Estimates, from a fitted model

# ML-estimated bandgap [electron-volts]
SnS1.89Se0.11 (P-3m1, No. 164) 2.06
Cd3.6Sr0.4GeS6Co0.005 2.58
LiFeSe2 0.64
Ge3Mn3NaF20 5.66
Cs2Zn3Ge2Se8 2.39
Sc2HgS4 1.68
Al4PbS7 3.23
Ge3N5Pr 3.00
Rb3B2HoTe6 1.69
Ag6PO5Br 2.08
EuCoO3 (Pnma) 1.27
BiIn2Se4 1.08
K0.99Rb0.01PrSiSe4 2.70
BaTiGa2S6 2.06
Cu0.515Ag0.496In1.023Se0.3932Te1.5728 0.91
Zn0.99Mn0.01S 3.67
Sc4Cu3Ag15O26 0.96
Gd1.2Sm0.8SeO2 3.39
NaCl0.95F0.05 8.37
ReCuH3C2N3Cl4 (P-1, No. 2) 2.35
Sc2Cd15Te9P4S19 2.12
MgGe0.25Si0.75As2 1.72
KNa2GaP2 1.64
Co0.1Fe0.9O6V2 1.58
Eu0.9Zn0.1Te 1.88
CdGd0.9Sm0.1Br 0.97
In1.05Cu0.37Se2.63 1.06
Zn0.07Ga0.93Sb0.8Te0.2 0.86
La2Yb6FeO13 3.39
MnSe0.75S0.25 2.94
BaPrCuS2.9Se0.1 (Pnma, No. 62) 2.11
CsSmSiSe4 2.66